Fe$_{5}$Ga$_{2}$C$_{3}$ (space group R$\bar{3}$m)
functional: ML-GGA-PBEsol
bulk modulus: 216 GPa